Estimated by a model fitted to DFT

With ML-HSE06, we obtain for selenium on the oxygen site paired with zinc on the aluminum site in alpha-Al2O3 (space group R-3c) a binding energy (positive if they attract) (Fermi level at the valence band's top) of 1.62 eV.
Calculations on fluorine on the arsenic site paired with scandium on the gallium site in ZB GaAs with ML-estimated HSE06 yield a binding energy (positive if they attract) (F_As(+2) + Sc_Ga(0) → F_As–Sc_Ga(+2)) of 0.68 eV.
With ML-estimated HSE06, we obtain for carbon on the oxygen site paired with beryllium in an interstitial position in bixbyite Y2O3 a binding energy (positive if they attract) (between neutral defects) of 4.46 eV.
With estimated HSE06, we obtain for aluminum on the silicon site paired with nitrogen on the oxygen site in low quartz (SiO2) a binding energy (positive if they attract) (Al_Si(-1) + N_O(-1) → Al_Si–N_O(-2)) of -1.78 eV.
With ML-predicted HSE06, we obtain for molybdenum on the zinc site paired with phosphorus on the zinc site in zinc-blende ZnS (space group F-43m) a binding energy (positive if they attract) (Mo_Zn(0) + P_Zn(+1) → Mo_Zn–P_Zn(+1)) of 0.31 eV.
Calculations on niobium on the hafnium site paired with cobalt in an interstitial position in monoclinic HfO2 with ML-HSE06 yield a binding energy (positive if they attract) (Nb_Hf(0) + Co_i(0) → Nb_Hf–Co_i(0)) of 0.44 eV.
With estimated HSE06, we obtain for interstitial Cr next to interstitial Li in diamond-cubic Ge (space group Fd-3m) a binding energy (positive if they attract) (Cr_i(+1) + Li_i(+1) → Cr_i–Li_i(+2)) of 0.02 eV.
Calculations on lithium on the molybdenum site paired with tantalum on the molybdenum site in molybdenite (MoS2) (space group P63/mmc) with ML-predicted HSE06 yield a binding energy (positive if they attract) (between neutral defects) of 0.47 eV.
Calculations on scandium on the hafnium site paired with tantalum on the zirconium site in ordered Hf0.5Zr0.5O2 (space group Pc) (an ordered alloy) with ML-HSE06 yield a binding energy (positive if they attract) (Fermi level at the conduction band's bottom) of -0.34 eV.
Calculations on nitrogen on the boron site paired with yttrium on the boron site in hexagonal BN with ML-estimated HSE06 yield a binding energy (positive if they attract) (N_B(+1) + Y_B(0) → N_B–Y_B(+1)) of 1.41 eV.
Calculations on Ag on Zn's site next to C on O's site in wurtzite ZnO (space group P63mc) with estimated HSE06 yield a binding energy (positive if they attract) (between neutral defects) of 1.11 eV.
Calculations on arsenic on the nitrogen site paired with hafnium on the gallium site in wurtzite GaN with ML-estimated HSE06 yield a binding energy (positive if they attract) (As_N(0) + Hf_Ga(+1) → As_N–Hf_Ga(+1)) of -0.17 eV.
Calculations on Be on Sc's site next to O on Sc's site in cubic Sc2O3 (space group Ia-3) with ML-predicted HSE06 yield a binding energy (positive if they attract) (Be_Sc(-1) + O_Sc(-3) → Be_Sc–O_Sc(-4)) of 0.2 eV.
With surrogate HSE06, we obtain for lithium in an interstitial position paired with nitrogen in an interstitial position in cubic CeO2 a binding energy (positive if they attract) (Li_i(+1) + N_i(+2) → Li_i–N_i(+3)) of 0.06 eV.
With surrogate HSE06, we obtain for sulfur on the oxygen site paired with silicon on the oxygen site in monoclinic Ga2O3 a binding energy (positive if they attract) (S_O(+2) + Si_O(+4) → S_O–Si_O(+6)) of -0.99 eV.
With surrogate HSE06, we obtain for Be on Si's site next to O on Si's site in 4H-SiC (space group P63mc) a binding energy (positive if they attract) (Be_Si(-2) + O_Si(+1) → Be_Si–O_Si(-1)) of 1.53 eV.